Estimates from a network trained on simulations (not first-principles results):

Within ML-r2SCAN+rVV10, Ge$_6$Te$_5$ [C2/m] is found to have an imaginary part of the dielectric constant due to interband transitions at 1.5 eV of 65.

Within ML-r2SCAN+rVV10, AmCsSe$_2$Te$_4$V$_3$ [R$\bar{3}$m] is found to have an imaginary part of the dielectric constant due to interband transitions at 0.5 eV of 14.

NaBF4 [Pnma] was studied in ML-r2SCAN, where its splitting of the top two valence bands equals 0.00 eV.

CaZrO$_3$(100) (Pnma) with a KAuO$_2$(011) (Pmmm) overlayer was studied in ML-r2SCAN+rVV10, where its interfacial dipole equals -1.2 eV.

CsAsP₂Se₇ [P4̄2₁m, no. 113] was studied in ML-r2SCAN+rVV10, where its second-order elastic constant C$_{13}$ equals 10 GPa.

Within ML-r2SCAN+U and HSE06, AlMn$_2$O$_8$PTi [P$\bar{1}$] is found to have a highest LO frequency of the IR-active modes of 1106 cm^-1.

AlInPdRhTi$_2$ [Pnma] was studied in ML-r2SCAN, where its second-order elastic constant C$_{44}$ equals 47 GPa.

Er$_2$Ni$_5$O$_{10}$Zr [Pmc2$_1$] was studied in ML-r2SCAN+U+rVV10, where its density ρ equals 7.5 g cm⁻³.

Within ML-r2SCAN, NaO$_2$Sm [R$\bar{3}$m] is found to have a hole eff. mass (ab plane) of 2.6 mₑ.

Within ML-r2SCAN, BeCa$_2$P$_{28}$Sr$_3$Zn$_3$ [P$\bar{1}$] is found to have a polaron mass for holes of 0.9 mₑ.

AlRe$_4$Ti$_5$ [P4/mmm] was studied in ML-r2SCAN, where its second-order elastic constant C$_{33}$ equals 291 GPa.

Ba$_6$Ge$_2$Pt [P$\bar{6}$2m] was studied in ML-r2SCAN, where its resistivity–mean free path product along the best axis equals 44 ×10⁻¹⁶ Ω m².

MoTe$_8$Ti$_4$ [C2/m] was studied in ML-r2SCAN+rVV10, where its estimated E$_g$ (with SOC) equals 0.0 eV.

Ag$_4$PSe$_8$Y$_3$ [R$\bar{3}$m] was studied in ML-r2SCAN, where its second-order elastic constant C$_{13}$ equals 51 GPa.

Within ML-r2SCAN, CoP$_6$Y$_5$ [C2/m] is found to have an electronic DOS at the Fermi energy of 0.17 per eV per atom.

C$_{15}$H$_{13}$NO$_3$ [P2$_1$/m] was studied in ML-r2SCAN+U shifted to the HSE06 gap, where its Abbe value equals 12.

InGa2Te6 [P-1] was studied in ML-r2SCAN+U, where its density ρ equals 5.4 g cm⁻³.

H$_2$O$_3$SbTl [Pna2$_1$] was studied in ML-r2SCAN, where its maximum TSM electromechanical coupling k² equals 1 %.

AlNi$_3$Si [C2/m] was studied in ML-r2SCAN, where its spectral reflectance R(λ) at 450 nm equals 42 %.

Within ML-r2SCAN, CaF$_5$La [C2/c] is found to have a volume per atom of 14 Å³ per atom.

Ba$_4$FeLaN$_2$ [Immm] was studied in ML-r2SCAN+rVV10, where its second-order elastic constant C$_{33}$ equals 41 GPa.

Within ML-r2SCAN+rVV10, TiO$_2$(112) (I4$_1$/amd) with a Ga$_4$GeO$_8$(20$\bar{1}$) (C2/m) overlayer is found to have an interfacial dipole of 0.8 eV.

Within ML-r2SCAN, C$_2$TaY [Pnma] is found to have an imaginary part of the dielectric constant due to interband transitions at 0.75 eV of 29.

Ag$_5$Mg$_{25}$Pd$_8$Rh$_{12}$ [P2$_1$/m] was studied in ML-r2SCAN, where its longitudinal acoustic velocity equals 5.0 km/s.

N$_2$TaTh [P$\bar{6}$m2] was studied in ML-r2SCAN, where its elastic modulus equals 330 GPa.

CuAu(101) on top of MgSiN$_2$(100) (β-NaFeO2 type) was studied in ML-r2SCAN+rVV10, where its interface spacing equals 2.1 angstrom.

Within ML-r2SCAN, Ba$_2$InSn$_3$ [Cmmm] is found to have an imaginary part of the dielectric constant due to interband transitions at 5 eV of 5.0.

Cu$_2$O$_7$PrSr$_2$Tl [P4/mmm] was studied in ML-r2SCAN, where its minimum lattice thermal conductivity κ$_{min}$ equals 1.1 W/(m·K).

Within ML-r2SCAN+rVV10, AsHgP [P3m1] is found to have an estimated E$_g$ (with SOC) of 0.3 eV.

P$_2$S$_5$SnSr$_3$Te$_4$ [P$\bar{3}$] was studied in ML-r2SCAN+rVV10, where its hole eff. mass (c direction) equals 1.8 mₑ.

Within ML-r2SCAN+U shifted to the HSE06 gap, BaNiWO6 [C2] is found to have an Abbe value of 9.

Within ML-r2SCAN+rVV10, CLa$_3$N [P4/mbm] is found to have a resistivity–mean free path product along the best axis of 17 ×10⁻¹⁶ Ω m².